# Learned estimates of DFT results (not first-principles results)

Calculations on the (102) surface of MnCo3B4 (Pm) with an ML model of the study of adsorption in HSE06 (starting from r2SCAN+rVV10's structures) yield an E_ads of CO (HSE06) of -1.61 eV.